# Approximate values from a learned model for materials that may not exist

## Ta2Gd2O5S2 (I4/mmm, tetragonal)
ML-DFT-r2SCAN results
bare plasma frequency ω_pl: 2.56 eV